1. RbHgLaSe<sub>3</sub> [Cmcm]: ML-r²SCAN+rVV10 electron effective mass 0.28 m_e
2. Cs<sub>3</sub>ZnIn<sub>2</sub>Ga<sub>6</sub>Ag<sub>3</sub>Cl<sub>28</sub> [P3]: ML-r²SCAN+rVV10 electron effective mass 1.25 m_e
3. Zn6In2Ag2SnS12 [P1]: ML-r²SCAN electron effective mass 0.215 m_e
4. Bi<sub>4</sub>Se<sub>3</sub>S<sub>3</sub> [Pmc2<sub>1</sub>]: ML-HSE06+SOC electron effective mass 0.37 m_e